Predictions of a model fitted to DFT for possibly hypothetical materials.

We ran ML-r2SCAN with HSE06 band edges on the TiIr3/Si(111) interface (remark: this method failed a lab check) and found that its barrier height Φ_Bn is 0.62 eV.

When Pm-3m CuAu3(111) on P-31m SrSb2O6(11-20) is calculated with ML-r2SCAN+rVV10 with HSE06 band edges (remark: this method failed a lab check), the barrier height Φ_Bn is 1.77 eV.

When Mg2Cr3O8 (P-1, #2) is calculated with ML-r2SCAN, the m_h* is 3.4 m₀.

When Y4Be6As2S3N4 (R-3) (at 300 K) is calculated with ML-r2SCAN, the κ_lat without phonon-isotope scattering is 7.1 W m⁻¹ K⁻¹.

When the Li(Sr) defect in Sr3InRhO6 (R-3c, #167) is calculated with ML-HSE06 (remark: further charges may be stable), the (0/-1) CTL above the VBM is 0.62 eV.

When Y2Si2O7(110) with a PtIn2(111) overlayer is calculated with ML-r2SCAN+rVV10 with HSE06 band edges (remark: this method failed a lab check), the barrier height Φ_Bn is 2.42 eV.

When the (11-20) surface of Ti2NbC3 (P-3m1) is calculated with ML-PBEsol, the work function φ is 4.10 eV.

When a crystalline TaRuC2/a-ZrO2 stack, with 4.5 O/nm² at the interface is calculated with ML-r2SCAN (remark: a learned potential made the glass; this method failed a lab check), the eWF is 4.01 eV.